Surrogate-model predictions

When a pair made of a tin dopant on an aluminum site and a tellurium dopant on an oxygen site in α-Al₂O₃ is calculated with surrogate HSE06 (remark: shallow levels aren't counted), the E_CBM - E(+3/+2) is 6.89 eV.
We ran surrogate HSE06 on Mo on In's site next to W on In's site in bixbyite In2O3 (space group Ia-3) (remark: shallow levels aren't counted) and found that its E_CBM - E(+6/+5) is 1.73 eV.